Estimates, from a fitted model

Columns: ML-estimated total thermal conductivity [W/(m K)]; ML-estimated melting temperature T_m [kelvins]
Li0.72Ag0.28InSe2 = 1.7 1100
MgSiN2Yb0.004La0.016O0.03 = 17 2100
GeO4Pt = 21 1400
K5TeI9 = 0.40 680
orthorhombic Fe3LiSb8 (Pnnm, #58) = 2.1 1000
HoH1.37O0.63 = 7.5 1700
PrSbS2O = 1.7 1300
Ce6SnTe10 = 0.72 1700
CaCu8As4 = 9 1200
LaMnSeO = 2.9 1900
ZnSbI7 = 0.53 490
BiFe2InO6 = 3.6 1500
Si3N0.742Br2.968O0.22 = 1.5 620
TiNiCd = 15 1300
SrSb2O4 = 1.9 1100
Si2Hg3Se6 = 0.64 840
La3V2H16O16 = 1.2 810
Cd2Ge0.1Si0.9 = 3.7 820
Ba4ErSb3O10 = 1.2 1500
Pr2GeS5 = 1.4 1600
KSb2Cd2 = 1.1 880
La2Te5 = 19 1500
Tb3NbO7 = 1.0 2300
KSnPS5 = 1.1 890
Sc6NiSe2 = 3.8 1700
hexagonal Nb2.7Ti0.3VS6 (P6_322, #182) = 3.2 1700
Ba0.7Sr0.3F2 = 3.1 1600
tetragonal Na9BiTe6 (I4/mcm, #140) = 0.66 1000
SnPbSe2 = 1.0 1200
Si0.02Ge0.98 = 17 1000
CoS2O7 = 3.3 910
Ba3Al6Sn3Os2S22 = 0.80 1300